Output of a DFT surrogate for real and hypothetical materials (not simulated directly).

## Zn2Cu2Ca3As4 (space group P-3m1), Al_Zn, at the defect's most favorable μ limit
ML-r²SCAN with HSE06 band edges results
remark: further charges may be stable
midgap formation energy: 0.74 eV

## SrPu2Cl8 (space group C2/m)
ML-HSE06 hybrid DFT results
predicted bandgap: 3.28 eV